Estimated by a model fitted to DFT

3C-SiC, zirconium at a carbon site beside a B_Si substitution by surrogate HSE06 (remark: shallow levels aren't counted) => +2/+1 ionization level above the VBM 0.37 eV
rutile GeO2, S occupying one O site next to the As_O substitutional defect by ML-predicted HSE06 (remark: shallow levels aren't counted) => transition level above valence band (+3/+1) 1.32 eV
ZB InP, one F atom in an interstitial position immediately neighbouring the Re_In substitutional defect by ML-estimated HSE06 (remark: shallow levels aren't counted) => thermodynamic charge transition level (0/-1) from the valence band 1.28 eV
zinc-blende GaAs, F_i defect as a nearest neighbour of interstitial Cl by estimated HSE06 => neutral-state association energy 1.49 eV
bixbyite Y2O3, C_Y-Si_Y complex by ML-HSE06 (remark: shallow levels aren't counted) => energy of the +4/+3 transition above the valence band top 0.29 eV
HfZrO4 (Pc), nearest-neighbor pair of a nitrogen interstitial and a magnesium atom occupying a hafnium site, an ordered alloy by ML-HSE06 => binding energy (positive if they attract) (Mg_Hf(-1) + N_i(+3) → Mg_Hf–N_i(+2)) 2.47 eV
α-Al2O3, Zn(i)^0 by estimated HSE06 => rate-limiting migration barrier 1.44 eV
zincite (zinc(II) oxide), interstitial vanadium atom neighboring Li substituting for Zn by ML-HSE06 (remark: shallow levels aren't counted) => transition level ε(+1/0) measured from the VBM 2.46 eV
romarchite (SnO), Cu interstitial beside interstitial Co by surrogate HSE06 => charge-conserving binding energy for Co_i(+2) + Cu_i(+1) → Co_i–Cu_i(+3) -0.27 eV
WS2 (P63/mmc), interstitial Sb in the 0 charge state, bulk 2H by estimated r2SCAN => migration energy 0.88 eV
monoclinic HfO2, C on Hf's site next to Si on Hf's site by estimated HSE06 => binding energy, neutral complex from neutral partners 1.17 eV
zincblende cadmium(II) telluride, interstitial vanadium diffusion, q=+1 by ML-r2SCAN => migration barrier 0.75 eV
diamond cubic Si (Fd-3m), In on Si's site next to K on Si's site by surrogate HSE06 => binding energy (Fermi level at the valence band's top) 1.68 eV
HfSiO4 (I41/amd), nearest-neighbour pair of the O_i defect and substitutional Sn on the Si site by estimated HSE06 (remark: shallow levels aren't counted) => thermodynamic charge transition level (0/-2) from the valence band 2.95 eV
α-quartz SiO2 (P3221), Sr on the Si site beside N at an O site by ML-estimated HSE06 => complex binding energy with E_F at mid-gap 1.07 eV
ZnS (F-43m), F_S–V_S complex with charge +1, zinc-blende by ML-predicted HSE06 => migration barrier 2.58 eV